## ZnNi3Ir9Pt2 in Pm-3m, No. 221
ML-DFT-r2SCAN results
resistivity times mean free path: 9.1 ×10⁻¹⁶ Ω m²

## CaHfZn17 in R3m, No. 160
ML-DFT-r2SCAN results
resistivity times mean free path: 21.7 ×10⁻¹⁶ Ω m²

## CaInGa6 in Pmm2, No. 25
ML-DFT-r2SCAN results
resistivity times mean free path: 14.9 ×10⁻¹⁶ Ω m²

## Nb6MnRh in I4/mmm, No. 139
ML-DFT-r2SCAN results
resistivity times mean free path: 11.9 ×10⁻¹⁶ Ω m²

## LaCa2Ru in Pnma, No. 62
ML-DFT-r2SCAN results
resistivity times mean free path: 38.8 ×10⁻¹⁶ Ω m²

## Sm2Rh3V in R-3m, No. 166
ML-DFT-r2SCAN results
resistivity times mean free path: 14.7 ×10⁻¹⁶ Ω m²

## BaAu4Ga4 in I4/m, No. 87
ML-DFT-r2SCAN results
resistivity times mean free path: 32.9 ×10⁻¹⁶ Ω m²

## W2MoBe in P4/mmm
ML-DFT-r2SCAN results
resistivity times mean free path: 11.6 ×10⁻¹⁶ Ω m²

## CaNiMn4 in Pmma, No. 51
ML-DFT-r2SCAN results
resistivity times mean free path: 28.4 ×10⁻¹⁶ Ω m²

## CaHfMg17 in R3m
ML-DFT-r2SCAN results
resistivity times mean free path: 24.4 ×10⁻¹⁶ Ω m²

## Zn4Mn5Fe in P4/mmm, No. 123
ML-DFT-r2SCAN results
resistivity times mean free path: 14.5 ×10⁻¹⁶ Ω m²

## HfMnAu5 in P4/mmm, No. 123
ML-DFT-r2SCAN results
resistivity times mean free path: 16.1 ×10⁻¹⁶ Ω m²